Learned estimates of DFT results for possibly hypothetical materials.

ML-r²SCAN+rVV10 run on hexagonal Nd(0001) on top of cubic CdS(110) (remark: this method failed a lab check) finished: work of separation = 2.20 J/m²